Surrogate-model predictions

The Mo_Zr-Zn_Zr complex in monoclinic ZrO₂ was studied in ML-estimated HSE06 (remark: shallow levels aren't counted), where its (-2/-1) defect level above the top of the valence band equals 3.71 eV.

Within ML-predicted HSE06, the B_C-Co_C complex in 4H-SiC (remark: shallow levels aren't counted) is found to have a (0/+1) defect level above the top of the valence band of 1.01 eV.